Q: What does ML-r2SCAN meta-GGA give for FeCoRuPd [C2]?
A: The permittivity at 633 nm (ε1) is -8.2.

Task: estimate the ML-r2SCAN meta-GGA result for CdIr2Po6 [P4_2/mnm].
Answer: permittivity at 633 nm (ε1) 7.6